{"compound": "Al0.84Hf0.16O0.49N0.73 glass", "method": "ML-r2SCAN", "remark": "a learned potential made the glass", "dielectric constant κ (static)": 12.0}
{"compound": "hexagonal Pd10Cu2ZnMn3", "space_group": "#191", "method": "ML-r2SCAN", "bulk modulus [GPa]": 157}
{"compound": "tetragonal Ag2Al4Ca15Ge3", "space_group": "#128", "method": "ML-r2SCAN", "formation energy from the elements [eV/atom]": -0.40}
{"compound": "monoclinic NbRuLiNaO6", "space_group": "#4", "system": "neutral vacancy on the Nb sublattice, in the niobium-rich limit", "method": "ML-r2SCAN", "E_f [eV]": 12.33}
{"compound": "cubic CoCs3O4", "space_group": "#198", "system": "(201)-oriented surface, from the bulk band edges", "method": "ML-HSE06", "ionisation energy [eV]": 4.40}
{"compound": "Ag", "system": "scandium dissolved at low concentration", "method": "ML-r2SCAN", "solution energy referenced to the solute's elemental chemical potential [eV]": -0.50}
{"compound": "UPt4Au", "space_group": "F-43m", "method": "ML-r2SCAN", "formation energy from the elements [eV/atom]": -0.62}
{"compound": "triclinic Cu2SrO3", "space_group": "#2", "method": "ML-r2SCAN", "remark": "without LO-TO splitting", "ω_max(Γ) [cm⁻¹]": 602}